Machine-learning estimates, not calculations

[ML-r2SCAN+rVV10] CuAl2-type Ta2Si(101) covered by Cu3Au(111) (remark: this method has passed no lab check, and failed one on pairs that react): work of separation W_sep = 3.5 J/m²
[ML-r2SCAN+rVV10] FeB-type ZrSi(210) covered by AgMg(110) (remark: this method has passed no lab check, and failed one on pairs that react): work of separation W_sep = 2.1 J/m²
[ML-r2SCAN+rVV10] rutile-type OsO2(110) covered by TiAl(101) (remark: this method has passed no lab check, and failed one on pairs that react): work of separation W_sep = 4.2 J/m²
[ML-r2SCAN+rVV10] film of Sr2Nb2O7(010) (Cmc21) on Ge(100) (Fd-3m): work of separation W_sep = 0.4 J/m²
[ML-r2SCAN+rVV10] R-3m PdCoO2(0001) on Pm-3n Nb3Sn(111): work of separation W_sep = 4.8 J/m²
[ML-r2SCAN+rVV10] film of Zr2InN(10-10) (P63/mmc) on Dy(10-10) (P63/mmc): work of separation W_sep = 2 J/m²
[ML-r2SCAN+rVV10] Cmcm CsCuO(010) on P-3m1 SrMg2Bi2(10-11): work of separation W_sep = 0.6 J/m²
[ML-r2SCAN+rVV10] film of YGe(010) (Cmcm) on PrH2(110) (Fm-3m): work of separation W_sep = 1.5 J/m²
[ML-r2SCAN+rVV10] Mo(110) on SiO2(001) (α-cristobalite structure) (remark: this method failed a lab check: a work of adhesion's change between two substrates): work of separation W_sep = 2.4 J/m²
[ML-r2SCAN+rVV10] film of Ga2O3(100) (C2/m) on MgSiAs2(001) (I-42d): work of separation W_sep = 0.5 J/m²
[ML-r2SCAN+rVV10] rock salt-type MgO(110) covered by Ga(010) (remark: this method failed a lab check: a work of adhesion's change between two substrates): work of separation W_sep = 1.3 J/m²
[ML-r2SCAN+rVV10] film of Na(110) (Im-3m) on Ti2GaC(0001) (P63/mmc): work of separation W_sep = 1.3 J/m²
[ML-r2SCAN+rVV10] film of BAs(111)A (F-43m) on SmSI(0001) (R-3m): work of separation W_sep = 0.2 J/m²
[ML-r2SCAN+rVV10] film of Y2C3(110) (I-43d) on BiOI(001) (P4/nmm) (remark: this method failed a lab check: work of separation): work of separation W_sep = 1.1 J/m²
[ML-r2SCAN+rVV10] film of Hf(10-10) (P63/mmc) on V2O5(001) (P21/m) (remark: this method failed a lab check: work of separation): work of separation W_sep = 5.4 J/m²
[ML-r2SCAN+rVV10] Mo(110) on OsO2(110) (rutile structure) (remark: this method has passed no lab check, and failed one on pairs that react): work of separation W_sep = 4 J/m²
[ML-r2SCAN+rVV10] film of ZrTe(10-10) (P-6m2) on V3B4(112) (Immm): work of separation W_sep = 1.1 J/m²
[ML-r2SCAN+rVV10] La(001) on Ti-ended Ti2SC(0001) (211 MAX structure) (remark: this method has passed no lab check, and failed one on pairs that react): work of separation W_sep = 2.4 J/m²
[ML-r2SCAN+rVV10] I4/m Nb21S8(100) on Pm-3n V3Ge(100): work of separation W_sep = 3.8 J/m²
[ML-r2SCAN+rVV10] Fm-3m DyH2(111) on R-3m Sb(0001): work of separation W_sep = 0.9 J/m²
[ML-r2SCAN+rVV10] film of TmAu(100) (Pm-3m) on ScAlO3(100) (Pnma) (remark: this method failed a lab check: work of separation): work of separation W_sep = 2 J/m²
[ML-r2SCAN+rVV10] Fm-3m PtIn2(111) on Pnnm Pd2B(010): work of separation W_sep = 2.1 J/m²
[ML-r2SCAN+rVV10] film of Co2MnSi(110) (Fm-3m) on KCuO2(110) (Cmcm) (remark: this method failed a lab check: work of separation): work of separation W_sep = 1 J/m²
[ML-r2SCAN+rVV10] Ta-terminated aluminium diboride-type TaB2(0001) covered by Ca(111) (remark: this method has passed no lab check, and failed one on pairs that react): work of separation W_sep = 2.1 J/m²
[ML-r2SCAN+rVV10] film of V2B3(010) (Cmcm) on CuSe2(001) (Pnnm): work of separation W_sep = 3.2 J/m²
[ML-r2SCAN+rVV10] film of NbPd3(001) (I4/mmm) on BaSrTi2O6(110) (I4mm) [perovskite (100)] (remark: this method failed a lab check: work of separation): work of separation W_sep = 2.7 J/m²
[ML-r2SCAN+rVV10] anti-anatase-type Mo2N(100) covered by Be(0001) (remark: this method has passed no lab check, and failed one on pairs that react): work of separation W_sep = 3.3 J/m²
[ML-r2SCAN+rVV10] Na(110) on Nb2C(01−11) (anti-CdI2 structure) (remark: this method has passed no lab check, and failed one on pairs that react): work of separation W_sep = 1.2 J/m²
[ML-r2SCAN+rVV10] film of Rh(110) (Fm-3m) on MgF2(100) (P42/mnm) (remark: this method failed a lab check: work of separation): work of separation W_sep = 0.5 J/m²
[ML-r2SCAN+rVV10] P6/mmm LaCu2(0001) on R-3 BiI3(01-12) (remark: this method failed a lab check: work of separation): work of separation W_sep = 2 J/m²
[ML-r2SCAN+rVV10] film of Pt2Ge(10-10) (P-62m) on Co(111) (Fm-3m): work of separation W_sep = 3.6 J/m²
[ML-r2SCAN+rVV10] rutile-type IrO2(110) covered by Ag(001) (remark: this method has passed no lab check, and failed one on pairs that react): work of separation W_sep = 1.8 J/m²